# Machine-learning estimates for known or invented materials

KReAg₂Hg₂F₁₈ (P1̄, triclinic); ML-DFT (r2SCAN); effective mass of electrons 6.9 mₑ
CaCd₂Sb₂ (P3̄m1, trigonal); ML-r2SCAN+rVV10; effective mass of electrons 0.175 mₑ
CeTh₃As₄Se₈S₅ (Ccc2, orthorhombic); ML-DFT (r2SCAN); effective mass of electrons 2.8 mₑ
Fr₂Cs₃Sc₁₅N₁₀O₁₀ (P6₃/mmc, hexagonal); ML-r2SCAN+rVV10; effective mass of electrons 0.76 mₑ